Estimates for ideal, clean interfaces

surrogate r2SCAN+rVV10 predicts that cubic V3Si(110) grown on cubic TbHg(100) has a work of separation of 3.4 J/m².
surrogate r2SCAN+rVV10 predicts that rhombohedral NaRhO2(10-14) grown on rhombohedral ZnTiO3(0001) has a work of separation of 1.1 J/m².
surrogate r2SCAN+rVV10 predicts that Pnnm CuSe2(010) on C2/c SnNb2O6(100) (remark: this method failed a lab check: work of separation) has a work of separation of 0.3 J/m².
surrogate r2SCAN+rVV10 gives hexagonal WC(10-10) grown on orthorhombic Ca2SiO4(100) (remark: this method failed a lab check: work of separation) a work of separation of 0.7 J/m².
surrogate r2SCAN+rVV10 predicts that orthorhombic TiGe2(001) grown on face-centered cubic Au(100) has a work of separation of 2.3 J/m².
surrogate r2SCAN+rVV10 predicts that hexagonal NdGa2(10-12) grown on orthorhombic HfSi2(010) has a work of separation of 2.7 J/m².
surrogate r2SCAN+rVV10 predicts that hexagonal Ti(0001) grown on cubic PtAl(100) has a work of separation of 4.1 J/m².
surrogate r2SCAN+rVV10 predicts that orthorhombic CaH2(001) grown on trigonal La2O3(01-11) has a work of separation of 0.9 J/m².
surrogate r2SCAN+rVV10 predicts that rutile-type IrO2(110) grown on cubic YIr2(111) has a work of separation of 4 J/m².
surrogate r2SCAN+rVV10 gives orthorhombic YGe(111) grown on CsCl-type PrMg(111) a work of separation of 1.7 J/m².
surrogate r2SCAN+rVV10 gives hexagonal PtSn(10-10) grown on body-centered cubic Ta(100) a work of separation of 3.5 J/m².
surrogate r2SCAN+rVV10 gives tetragonal AlInAs2(001) [zincblende (100)] grown on monoclinic AlNbO4(001) a work of separation of 0.5 J/m².
surrogate r2SCAN+rVV10 predicts that Pm-3m CuAu3(110) on Fd-3m NdPt2(110) has a work of separation of 3.3 J/m².
surrogate r2SCAN+rVV10 gives orthorhombic V3B4(110) grown on hexagonal PtSb(10-11) a work of separation of 3.3 J/m².
surrogate r2SCAN+rVV10 gives cubic Nb3Ge(100) grown on SiO2(110) [I-42d] (remark: this method failed a lab check: work of separation) a work of separation of 3.3 J/m².
surrogate r2SCAN+rVV10 gives Mn5Si3-type Ti5Si3(10-10) grown on tetragonal Cu2ZnSiTe4(110) (remark: this method failed a lab check: work of separation) a work of separation of 2.4 J/m².
surrogate r2SCAN+rVV10 gives monoclinic ZrS3(001) grown on tetragonal Ba3SiO5(112) a work of separation of 0.4 J/m².
surrogate r2SCAN+rVV10 predicts that tetragonal MoO2(100) grown on cubic Laves phase MgCu2(111) has a work of separation of 2.1 J/m².
surrogate r2SCAN+rVV10 predicts that Pm-3m TbHg(110) on P-6m2 WC(10-11) has a work of separation of 3.2 J/m².
surrogate r2SCAN+rVV10 gives face-centered cubic Th(100) grown on cubic BaO(100) (remark: this method failed a lab check: work of separation) a work of separation of 1 J/m².
surrogate r2SCAN+rVV10 gives α-Co2Si(001) grown on orthorhombic Si2CN4(100) (remark: this method failed a lab check: work of separation) a work of separation of 1.6 J/m².
surrogate r2SCAN+rVV10 gives cubic Fe(110) grown on cubic Nb3Al2C(100) a work of separation of 4.1 J/m².
surrogate r2SCAN+rVV10 predicts that cubic AlAs(110) grown on cubic SrTiO3(100) has a work of separation of 1 J/m².
surrogate r2SCAN+rVV10 gives cubic CoAl(110) grown on hexagonal InN(11-20) (remark: this method failed a lab check: work of separation) a work of separation of 2.3 J/m².